Surrogate-model predictions

According to ML-HSE, Be on Al's site next to Sn on Al's site in α-Al2O3 (R-3c) has an E_b for Be_Al[+] + Sn_Al[+] -> (Be_Al–Sn_Al)[2+] (energy cost of separating the pair) of -0.06 eV.

At the ML-estimated HSE level, the Al_Si-Y_Si associate in beta-Si₃N₄ shows an E_b for Al_Si[-] + Y_Si[0] -> (Al_Si–Y_Si)[-] (energy cost of separating the pair) of 0.25 eV.

At the estimated HSE level, Sr on Ti's site next to interstitial F in rutile TiO2 (P42/mnm) shows an E_b for Fermi level at the host's own trapped hole's level (energy cost of separating the pair) of 0.72 eV.

According to ML-predicted HSE, the Y_Al-Mnᵢ associate in wurtzite AlN (remark: shallow levels aren't counted) has an E(+/0) - E_VBM of 3.24 eV.

At the ML-predicted HSE level, Ga on Si's site next to interstitial Ni in zinc-blende SiGe (F-43m) (an ordered alloy) shows an E_b for Ga_Si[-] + Niᵢ[0] -> (Ga_Si–Niᵢ)[-] (energy cost of separating the pair) of 0.11 eV.

According to ML-estimated HSE, the Zn_Al-Clᵢ associate in rhombohedral LaAlO₃ (R3̄c, no. 167) (remark: shallow levels aren't counted) has an E(-/2-) - E_VBM of 3.4 eV.

According to surrogate HSE, the Li_Hf-Si_Hf associate in m-HfO₂ has an E_b for Fermi level at the host's own trapped hole's level (energy cost of separating the pair) of 0.69 eV.

At the ML-estimated r²SCAN level, diffusion of interstitial S in wurtzite BeO (neutral) shows a migration barrier of 1.51 eV.

At the surrogate r²SCAN level, Se migration by the interstitial mechanism in YF3 (Pnma) (orthorhombic, charge +6) shows a migration barrier of 2.45 eV.

At the ML-predicted HSE level, the Mg_W-Mg_W associate in 2H-WS₂ shows an E_b for Mg_W[-] + Mg_W[0] -> (Mg_W–Mg_W)[-] (energy cost of separating the pair) of 1.36 eV.

At the ML-HSE level, the P_O-Cuᵢ associate in beta-Ga₂O₃ (C2/m, no. 12) (remark: shallow levels aren't counted) shows an E(4+/3+) - E_VBM of 1.43 eV.

At the surrogate HSE level, Ge on In's site next to Re on In's site in InGaZnO4 (P2/m) (an ordered alloy) (remark: shallow levels aren't counted) shows an E(3+/2+) - E_VBM of 1.94 eV.

According to ML-predicted HSE, Ag on Mg's site next to a vacancy of Mg in MgO (Fm-3m) has an E_b for Ag_Mg[-] + Vac_Mg[2-] -> (Ag_Mg–Vac_Mg)[3-] (energy cost of separating the pair) of -0.72 eV.

According to ML-predicted HSE, the In_Ga-Liᵢ associate in CuAu-type In₀.₅Ga₀.₅As (ordered alloy) has an E_b for neutral pair from neutral constituents (energy cost of separating the pair) of 0.04 eV.

At the ML-predicted HSE level, diffusion of interstitial Si in bulk 2H-WSe₂ (neutral) shows a migration barrier of 1.17 eV.

At the surrogate r²SCAN level, Si-vacancy-assisted migration of Si-site Hf in 4H-SiC (+4 charge state) shows a migration barrier of 4.28 eV.

According to estimated HSE, the Be_In-Si_In associate in cubic In₂O₃ (remark: shallow levels aren't counted) has an E(+/0) - E_VBM of 1.22 eV.

At the ML-estimated HSE level, In on Cd's site next to Sr on Cd's site in zinc-blende CdTe (F-43m) shows an E_b for neutral pair from neutral constituents (energy cost of separating the pair) of 0.03 eV.

At the surrogate HSE level, the Fe_Sc-In_Sc associate in cubic Sc₂O₃ shows an E_b for Fe_Sc[2+] + In_Sc[0] -> (Fe_Sc–In_Sc)[2+] (energy cost of separating the pair) of 0.06 eV.

At the surrogate HSE level, the Al_Si-Ge_Si associate in HfSiO₄ (I4₁/amd, no. 141) shows an E_b for Al_Si[-] + Ge_Si[2-] -> (Al_Si–Ge_Si)[3-] (energy cost of separating the pair) of -0.47 eV.

At the estimated HSE level, Na on Ga's site next to a vacancy of Ga in zinc-blende GaP (F-43m) (remark: shallow levels aren't counted) shows an E(0/-) - E_VBM of 0.55 eV.

At the ML-HSE level, diffusion of interstitial Sb in zinc-blende BAs (-1 charge state) shows a migration barrier of 1.66 eV.

At the ML-estimated HSE level, interstitial Fe next to interstitial Zn in wurtzite ZnO (P63mc) shows an E_b for Feᵢ[0] + Znᵢ[2+] + e⁻ -> (Feᵢ–Znᵢ)[+] (energy cost of separating the pair) of 0.45 eV.

According to ML-HSE, Si on Zr's site next to interstitial Cl in monoclinic ZrO2 (P21/c) has an E_b for Fermi level at the conduction band minimum (energy cost of separating the pair) of 0.29 eV.

At the surrogate HSE level, Ga on Al's site next to interstitial Na in zinc-blende AlAs (F-43m) shows an E_b for neutral pair from neutral constituents (energy cost of separating the pair) of 0.06 eV.

At the estimated HSE level, a Na substitutional on La paired with a vanadium interstitial in A-La₂O₃ shows an E_b for Na_La[2-] + vanadiumᵢ[0] -> (Na_La–vanadiumᵢ)[2-] (energy cost of separating the pair) of 0.42 eV.

According to surrogate HSE, the P_Ce-Se_O associate in ceria (CeO₂) (Fm3̄m, no. 225) (remark: shallow levels aren't counted) has an E_CBM - E(3+/+) of 2.18 eV.

According to ML-r²SCAN, diffusion of interstitial As in bixbyite Y₂O₃ (+5 charge state) has a migration barrier of 2.17 eV.

At the surrogate HSE level, the In_Zr-K_Zr associate in ordered Hf₀.₅Zr₀.₅O₂ (Pc, no. 7) (ordered alloy) (remark: shallow levels aren't counted) shows an E_CBM - E(-/2-) of 4.33 eV.

At the estimated HSE level, a substitutional Ag impurity paired with a vanadium interstitial in c-Si (remark: shallow levels aren't counted) shows an E(+/0) - E_VBM of 0.3 eV.

At the ML-r²SCAN level, Cl migration by the vacancy mechanism in Y3Al5O12 (Ia-3d) (garnet, on O's site, paired with a vacancy of O, charge +3) shows a migration barrier of 1.92 eV.

At the surrogate HSE level, Ta on Mo's site next to interstitial F in 2H-MoS2 (P63/mmc) shows an E_b for Ta_Mo[-] + Fᵢ[-] + h⁺ -> (Ta_Mo–Fᵢ)[-] (energy cost of separating the pair) of 0.05 eV.